Surrogate-model predictions

{"compound": "Fm-3m TiN(100) on R-3m CdCN2(11-20)", "method": "ML-predicted r2SCAN+rVV10", "remark": "this method failed a lab check: work of separation", "separation work [J/m²]": 0.93}
{"compound": "MgB7(010) (Imma)/RbGeI3(110) (Pm-3m)", "method": "ML-predicted r2SCAN+rVV10", "separation work [J/m²]": 1.45}
{"compound": "BaMoO3(100) (Pm-3m)/ScAlN2(010) (Pmc2_1) [wurtzite (10-10)]", "method": "ML-predicted r2SCAN+rVV10", "remark": "this method failed a lab check: work of separation", "separation work [J/m²]": 2.41}
{"compound": "Al4CO4(110) (Cmc2_1)/Na3As(10-10) (P6_3/mmc)", "method": "ML-predicted r2SCAN+rVV10", "separation work [J/m²]": 1.49}
{"compound": "RhTe(10-10) (P6_3/mmc)/Co2MnSi(110) (Fm-3m)", "method": "ML-predicted r2SCAN+rVV10", "separation work [J/m²]": 2.36}
{"compound": "Sr(10-10) (P6_3/mmc)/CuI(10-10) (P6_3mc)", "method": "ML-predicted r2SCAN+rVV10", "remark": "this method failed a lab check: work of separation", "separation work [J/m²]": 1.08}
{"compound": "Sr3Sn2O7(100) (Cmcm)/SnF4(001) (I4/mmm)", "method": "ML-predicted r2SCAN+rVV10", "separation work [J/m²]": 0.44}
{"compound": "InTe(100) (Fm-3m)/LaOF(100) (P4/nmm)", "method": "ML-predicted r2SCAN+rVV10", "remark": "this method failed a lab check: work of separation", "separation work [J/m²]": 0.54}
{"compound": "Pm-3n Cr3Si(100) on Fd-3m ZnRh2O4(100)", "method": "ML-predicted r2SCAN+rVV10", "remark": "this method failed a lab check: work of separation", "separation work [J/m²]": 4.69}
{"compound": "BaNbO3(100) (Pm-3m)/Y3Ge5(011) (Fdd2)", "method": "ML-predicted r2SCAN+rVV10", "separation work [J/m²]": 1.95}
{"compound": "MgAu(100) (Pm-3m)/BAs(100) (F-43m)", "method": "ML-predicted r2SCAN+rVV10", "remark": "this method failed a lab check: work of separation", "separation work [J/m²]": 1.8}
{"compound": "Ca3Ti2O7(100) (Cmc2_1)/AlGaAs2(001) (P-4m2) [zincblende (100)]", "method": "ML-predicted r2SCAN+rVV10", "separation work [J/m²]": 1.18}